ML estimates for possibly hypothetical materials (not first-principles results):

ML-r2SCAN meta-GGA run on Ti₂NCo₃ [Pmmn], neutral cobalt vacancy defect, Co-rich finished: formation enthalpy = 0.97 eV
ML-r2SCAN meta-GGA run on SnFe₂Mn₂Ti₄Sc₃ [Cmcm], neutral titanium vacancy defect, Ti-rich finished: formation enthalpy = 1.99 eV
ML-r²SCAN+rVV10 run on Th2SiH2S [P-3m1], neutral Si vacancy, Si-rich finished: formation enthalpy = 1.75 eV
ML-r2SCAN meta-GGA run on AcLuS₃ [Pnma], neutral sulfur vacancy defect, S-rich finished: formation enthalpy = 4.64 eV
ML-r²SCAN+rVV10 run on Cu₃Ta₃Np₂HfTe₅Cl₁₀ [P1̄], neutral copper vacancy defect, Cu-rich finished: formation enthalpy = 0.60 eV
ML-r²SCAN+rVV10 run on Sn₂Na₂KCl₇ [Imm2], neutral potassium vacancy defect, K-rich finished: formation enthalpy = 3.94 eV
ML-r2SCAN meta-GGA run on KLiNb2O4 [P-3m1], neutral Li vacancy, Li-rich finished: formation enthalpy = 1.75 eV
ML-r2SCAN meta-GGA run on Mo₈Sc₃YN₁₄ [P4mm], neutral nitrogen vacancy defect, N-rich finished: formation enthalpy = 0.87 eV
ML-DFT (PBEsol) run on Mo₃Ta₁₃N₁₆ [Pm3̄m], neutral nitrogen vacancy defect, N-rich finished: formation enthalpy = -0.14 eV
ML-r2SCAN meta-GGA run on Sc₄Sr₃O₉ [R3̄m], neutral scandium vacancy defect, Sc-rich finished: formation enthalpy = 12.80 eV
ML-r2SCAN meta-GGA run on TiPb₂O₆ [Pnnm], neutral oxygen vacancy defect, O-rich finished: formation enthalpy = 1.50 eV
ML-r2SCAN meta-GGA run on BaAg3Zn2 [P6/mmm], neutral Ba vacancy, Ba-rich finished: formation enthalpy = 2.17 eV
ML-r2SCAN meta-GGA run on Ce₅Si₃ [P6̄], neutral silicon vacancy defect, Si-rich finished: formation enthalpy = 2.52 eV
ML-r2SCAN meta-GGA run on CrNb [Amm2], neutral chromium vacancy defect, Cr-rich finished: formation enthalpy = 2.01 eV
ML-r²SCAN+rVV10 run on Ag₃RhMg₄ [P4/mmm], neutral silver vacancy defect, Ag-rich finished: formation enthalpy = 0.70 eV
ML-r2SCAN meta-GGA run on InHO [P1̄], neutral oxygen vacancy defect, O-rich finished: formation enthalpy = 3.52 eV
ML-r2SCAN meta-GGA run on WZr₃ [P4₂/n], neutral zirconium vacancy defect, Zr-rich finished: formation enthalpy = 2.91 eV
ML-r²SCAN+D4 run on Fe₃AgS₅ [P2₁], neutral sulfur vacancy defect, S-rich finished: formation enthalpy = 2.00 eV
ML-r2SCAN meta-GGA run on Cu₃LaO₆ [P2₁/m], neutral oxygen vacancy defect, O-rich finished: formation enthalpy = 0.81 eV
ML-r2SCAN meta-GGA run on Hf₄N₂H [C2/m], neutral nitrogen vacancy defect, N-rich finished: formation enthalpy = 3.87 eV
ML-r²SCAN+rVV10 run on K4Ho3BiTe8 [R-3m], neutral Te vacancy, Te-rich finished: formation enthalpy = 3.21 eV
ML-r2SCAN meta-GGA run on Sn₃NiCo₂Nb₅Hf₃ [Immm], neutral nickel vacancy defect, Ni-rich finished: formation enthalpy = 2.10 eV
ML-r2SCAN meta-GGA run on Ti₃Hf₃N₅ [C2/m], neutral titanium vacancy defect, Ti-rich finished: formation enthalpy = 2.60 eV
ML-r²SCAN+rVV10 run on MgK₄I₃Br₃ [P6₃/m], neutral iodine vacancy defect, I-rich finished: formation enthalpy = 3.62 eV
ML-r2SCAN meta-GGA run on Zr₂SiN₄ [Fd3̄m], neutral zirconium vacancy defect, Zr-rich finished: formation enthalpy = 8.85 eV
ML-r2SCAN meta-GGA run on Ga₂Y₄O₉ [P2₁/c], neutral gallium vacancy defect, Ga-rich finished: formation enthalpy = 8.18 eV
ML-r2SCAN meta-GGA run on Sb2S3O12 [Pbcn], neutral S vacancy, S-rich finished: formation enthalpy = 7.69 eV
ML-r2SCAN meta-GGA run on Sn4OS3 [P21/c], neutral O vacancy, O-rich finished: formation enthalpy = 3.64 eV
ML-r2SCAN meta-GGA run on Re₄Cu₉Zn₃Al₁₁Y₂ [Imm2], neutral zinc vacancy defect, Zn-rich finished: formation enthalpy = 1.26 eV
ML-r2SCAN meta-GGA run on C₇H₇CaNO₆ [C2/c], neutral carbon vacancy defect, C-rich finished: formation enthalpy = 1.00 eV
ML-r2SCAN meta-GGA run on RhB₂ [P6₃/mmc], neutral rhodium vacancy defect, Rh-rich finished: formation enthalpy = 2.51 eV
ML-r²SCAN+rVV10 run on Sc₃BiTe₆ [R3m], neutral scandium vacancy defect, Sc-rich finished: formation enthalpy = 4.92 eV